Cu5Si2S (R-3m); ML-r2SCAN+D4; K_0: 101 GPa
strontium monogermanide/beryllium telluride (001) Schottky junction; ML-r2SCAN meta-GGA; energy per unit interface area: -0.9 J/m^2
Pt₂GeO₄ (#62); ML-r2SCAN+U (remark: without LO-TO splitting); highest phonon wavenumber at q = 0 (without LO–TO splitting): 806 cm-1
Y₃O₄Br (#63), Cl incorporated on the O sublattice (Cl_O); ML-HSE06 hybrid DFT (remark: further charges may be stable); trap level E_t − E_v (+/0): 5.1 eV
MgBeS2 (I-42d), interstitial Mg, in the growth that favours it most; ML-r2SCAN+rVV10 with HSE06 band edges (remark: further charges may be stable); defect formation energy E^f for a mid-gap Fermi level: 2.0 eV
SnSbF7 (P-1); ML-r2SCAN meta-GGA; effective mass of holes: 2.9 m₀
BaNb in contact with a-Al₂O₃, with 2 interfacial O atoms per nm²; ML-r2SCAN meta-GGA (remark: a learned potential made the glass; this method failed a lab check); Φ_m,eff: 3.1 eV
non-crystalline aluminum silicon magnesium oxide (Al₀.₅Si₀.₃₄Mg₀.₁₆O₁.₅₉); ML-r2SCAN meta-GGA (remark: a learned potential made the glass); predicted energy gap including band tails: 4.3 eV
Fr₆Cs₄Ce₅Ag₅F₃₀ (#159); ML-HSE06 hybrid DFT; predicted energy band gap: 2.6 eV
Sc₂BiIr₄O₁₄ (#115); ML-r2SCAN meta-GGA; predicted energy band gap: 0.0 eV
lithium bromide (110) (Fm3̄m) on scandium(III) selenide (001) (Fddd); ML-r2SCAN+rVV10 with HSE06 band edges; valence-band edge of LiBr above that of Sc₂Se₃: -2.1 eV
beryllium in contact with a-SiO₂; ML-r2SCAN meta-GGA (remark: a learned potential made the glass); unrelaxed W_sep: 1.8 J/m^2
LiMnO₂ (#194), neutral O vacancy (V_O), O-rich growth conditions; ML-r2SCAN meta-GGA; formation energy: 4.0 eV
Na₂HgSnS₄ (#31), (010) face; ML-r2SCAN meta-GGA; VBM depth below vacuum: 5.5 eV
TmScS₃ (#62), (001) face; ML-r2SCAN meta-GGA (remark: 4f levels left out); VBM depth below vacuum: 6.3 eV
SrAg₂SiO₄ (#121); ML-revTPSS; predicted energy band gap: 0.5 eV
InₓAl₁₋ₓN (x = 0.0625)/AlₓGa₁₋ₓN (x = 0.0625) heterojunction, pseudomorphic on AlN(101̄0); ML-HSE06 + spin-orbit coupling (remark: this method failed a lab check); valence-band edge of In₀.₀₆₂₅Al₀.₉₃₇₅N above that of Al₀.₀₆₂₅Ga₀.₉₃₇₅N: -0.7 eV
Mg₂LaInTe₅ (#36); ML-r2SCAN+rVV10; effective mass of holes: 0.9 m₀
LiHoS₂ (#166); ML-r2SCAN+rVV10; electron band mass: 0.5 m₀
non-crystalline niobium lanthanum oxide (Nb₀.₈₂La₀.₁₈O₂.₃₂); ML-r2SCAN+rVV10 (remark: a learned potential made the glass); Young's modulus: 69 GPa
LiRhBi2 (Fm-3m), (111) surface; ML-r2SCAN meta-GGA; workfunction: 3.6 eV
NbNiCu (#191); ML-r2SCAN meta-GGA; room-temperature resistivity: 18 μΩ·cm
InₓAl₁₋ₓP (x = 0.75)/InₓAl₁₋ₓAs (x = 0.5625) heterojunction, pseudomorphic on InP(001); ML-HSE06 + spin-orbit coupling (remark: this method failed a lab check); valence-band edge of In₀.₇₅Al₀.₂₅P above that of In₀.₅₆₂₅Al₀.₄₃₇₅As: -0.3 eV
K₂Sn₂S₃ (#199); ML-r2SCAN and r2SCAN+rVV10; static k value: 10
MgPdSe₂ (#8), Pd-on-Se antisite (Pd_Se), under the most favorable growth conditions for the defect; ML-r2SCAN+rVV10 with HSE06 band edges (remark: further charges may be stable); defect formation energy E^f for a mid-gap Fermi level: 1.9 eV
FrAuSn2 (Cmcm), Au and Fr on each other's sites, charge: 0; ML-r2SCAN meta-GGA; antisite pair formation energy (nearby sites): 2.1 eV
Mg₃MoTa₄ (#156); ML-r2SCAN meta-GGA; plasma energy ħω_p: 3.7 eV
TiB (Pnma); ML-r2SCAN meta-GGA; plasma energy ħω_p: 4.5 eV
crystalline InC on amorphous Al2O3 with 7 O/nm² between them; ML-r2SCAN meta-GGA (remark: a learned potential made the glass); unrelaxed W_sep: 2.2 J/m^2
amorphous Ni61Si39 oxynitride with 12% N; ML-r2SCAN+rVV10 (remark: a learned potential made the glass); Young's modulus: 96 GPa
Ca₁₆Bi₆Pt₃Pb₃ (#6), (101) face; ML-r2SCAN+rVV10; workfunction: 3.3 eV
Cs₂KLuMo₂O₉ (#166); ML-r2SCAN+rVV10; formation enthalpy: -2.6 eV atom⁻¹